{"formula": "CaMg4Zr6Pd8", "sg": "P-1, triclinic", "case": "V_Mg^{0} defect, in the magnesium-rich limit", "xc": "ML-r²SCAN", "formation energy E_f [eV]": 1.73}